Machine-learning estimates, not calculations

erbium(0001) (P6_3/mmc) on zirconium diboride (0001) (P6/mmm) by surrogate r2SCAN+rVV10 -> work of separation per unit area 4.78 J m-2
iridium(100) (Fm-3m) on InGaAs2(001) (P-4m2) [zincblende (100)] by surrogate r2SCAN+rVV10 (remark: this method failed a lab check: work of separation) -> work of separation per unit area 3.28 J m-2
diyttrium carbide (0001) (R-3m) on strontium metavanadate (100) (Pnma) by surrogate r2SCAN+rVV10 (remark: this method failed a lab check: work of separation) -> work of separation per unit area 2.24 J m-2
tantalum disilicide (10-10) (P6_422) on PtSn2(110) (Fm-3m) by surrogate r2SCAN+rVV10 -> work of separation per unit area 2.35 J m-2
sodium sulfide (111) (Fm-3m) on CaMg2Bi2(0001) (P-3m1) by surrogate r2SCAN+rVV10 -> work of separation per unit area 0.99 J m-2
P4/mcc NbTe4(111) on P63mc PbI2(0001) by surrogate r2SCAN+rVV10 (remark: this method failed a lab check: work of separation) -> work of separation per unit area 0.21 J m-2
rock salt-type tantalum nitride (001)–ruthenium aluminide (110) interface by surrogate r2SCAN+rVV10 (remark: this method has passed no lab check, and failed one on pairs that react) -> interface separation energy 3.61 J m-2
lithium chloride (001)–cadmium(0001) interface by surrogate r2SCAN+rVV10 (remark: this method failed a lab check: a work of adhesion's change between two substrates) -> interface separation energy 0.32 J m-2
diplatinum silicide (101) (I4/mmm) on CaGa4O7(110) (C2/c) by surrogate r2SCAN+rVV10 (remark: this method failed a lab check: work of separation) -> work of separation per unit area 1.63 J m-2
Co2MnGe(100) (Fm-3m) on neodymium monoselenide (100) (Fm-3m) by surrogate r2SCAN+rVV10 -> work of separation per unit area 2.53 J m-2
hafnium tritelluride (001) (P2_1/m) on Cu6Sn5(001) (C2/c) by surrogate r2SCAN+rVV10 -> work of separation per unit area 0.83 J m-2
I4/mmm In(101) on Pm-3m Sc3InN(110) by surrogate r2SCAN+rVV10 -> work of separation per unit area 1.84 J m-2
Pbam Ru5Si3(110) on Cmc21 Sr2Nb2O7(010) by surrogate r2SCAN+rVV10 (remark: this method failed a lab check: work of separation) -> work of separation per unit area 1.41 J m-2
tantalum disilicide (10-10) (P6_422) on YCo5(10-10) (P6/mmm) by surrogate r2SCAN+rVV10 -> work of separation per unit area 4.97 J m-2
TaNi2(110) (I4/mmm) on bismuth telluride (0001) (R-3m) by surrogate r2SCAN+rVV10 (remark: this method failed a lab check: work of separation) -> work of separation per unit area 1.58 J m-2
gallium oxide (0001) (R-3c) on Mg4Ta2O9(0001) (P-3c1) by surrogate r2SCAN+rVV10 -> work of separation per unit area 2.26 J m-2